{"compound": "Sr3CaAl2Fe2O10", "space_group": "Cmmm, no. 65", "method": "ML-DFT-r2SCAN", "refractive index": 2.0}
{"compound": "Er4Al4O4SeS3", "space_group": "P-1, no. 2", "method": "ML-DFT-r2SCAN", "refractive index": 2.7}
{"compound": "KCoN", "space_group": "P63mc, no. 186", "method": "ML-DFT-HSE06", "refractive index": 2.5}
{"compound": "CaMgZnHgO4", "space_group": "R-3m", "method": "ML-r2SCAN and r2SCAN+rVV10", "refractive index": 2.0}
{"compound": "LaGaHfO5", "space_group": "C2/c", "method": "ML-DFT-r2SCAN", "refractive index": 2.0}
{"compound": "Ba2La4ZnCuO10", "space_group": "P-1", "method": "ML-DFT-r2SCAN", "refractive index": 2.2}
{"compound": "Sr2As2S6", "space_group": "P21/c, no. 14", "method": "ML-DFT-r2SCAN", "refractive index": 2.2}
{"compound": "CoIn2Te4", "space_group": "I-42m, no. 121", "method": "ML-r2SCAN and r2SCAN+rVV10", "refractive index": 3.1}
{"compound": "AgGaSi3O8", "space_group": "P-1, no. 2", "method": "ML-DFT-r2SCAN", "refractive index": 1.63}
{"compound": "TlSmMo2O8", "space_group": "Pbcn, no. 60", "method": "ML-r2SCAN, of the electrons alone, at long wavelengths", "refractive index": 2.0}
{"compound": "Pr2Br5", "space_group": "P21/m, no. 11", "method": "ML-r2SCAN+rVV10 and PBEsol", "refractive index": 2.5}
{"compound": "Rb2LaNb2O7Br", "space_group": "P4/mmm, no. 123", "method": "ML-DFT-HSE06", "refractive index": 1.9}
{"compound": "TeCrAsO6", "space_group": "C2, no. 5", "method": "ML-DFT-HSE06", "refractive index": 2.1}
{"compound": "BiSbS4", "space_group": "I41/a", "method": "ML-DFT-HSE06", "refractive index": 3.1}
{"compound": "TeLa2S4", "space_group": "P-43n, no. 218", "method": "ML-r2SCAN, of the electrons alone, at long wavelengths", "refractive index": 2.9}
{"compound": "BaCaGaH5F2", "space_group": "Pc, no. 7", "method": "ML-DFT-HSE06", "refractive index": 1.8}
{"compound": "BaGeMnS3", "space_group": "Cmcm, no. 63", "method": "ML-DFT-HSE06", "refractive index": 2.6}
{"compound": "Be4TiN4", "space_group": "P2/c, no. 13", "method": "ML-DFT-HSE06", "refractive index": 2.4}
{"compound": "Dy4C2O9", "space_group": "P212121, no. 19", "method": "ML-DFT-HSE06", "refractive index": 1.9}
{"compound": "Na2MoS4", "space_group": "Pnma, no. 62", "method": "ML-r2SCAN and r2SCAN+rVV10", "refractive index": 2.2}
{"compound": "Sr7Zr(BO3)6", "space_group": "R-3, no. 148", "method": "ML-DFT-HSE06", "refractive index": 1.7}
{"compound": "RbIF4", "space_group": "Immm, no. 71", "method": "ML-DFT-r2SCAN", "refractive index": 1.53}
{"compound": "Sr3Fe2O5Cl2", "space_group": "I4/mmm, no. 139", "method": "ML-r2SCAN+U+rVV10 and HSE06", "refractive index": 2.0}
{"compound": "Ni5Al2O8", "space_group": "C2/m, no. 12", "method": "ML-DFT-HSE06", "refractive index": 2.0}
{"compound": "Sr3CaHf2O8", "space_group": "P4mm, no. 99", "method": "ML-r2SCAN+U and HSE06", "refractive index": 1.9}
{"compound": "ZrTiS4", "space_group": "I41/a", "method": "ML-DFT-r2SCAN", "refractive index": 3.6}
{"compound": "Al2Te3", "space_group": "I41md", "method": "ML-r2SCAN and r2SCAN+rVV10", "refractive index": 2.4}
{"compound": "Ac2V2O7", "space_group": "Fd-3m, no. 227", "method": "ML-PBEsol+U", "refractive index": 2.6}
{"compound": "Ra3HfTi2O9", "space_group": "P-3m1, no. 164", "method": "ML-DFT-HSE06", "refractive index": 2.2}
{"compound": "RbHoW2O8", "space_group": "C2/c", "method": "ML-r2SCAN, of the electrons alone, at long wavelengths", "refractive index": 2.0}
{"compound": "KSbTeSe", "space_group": "P21/m", "method": "ML-DFT-r2SCAN", "refractive index": 3.2}
{"compound": "MgZrWO6", "space_group": "P42nm, no. 102", "method": "ML-DFT-HSE06", "refractive index": 2.1}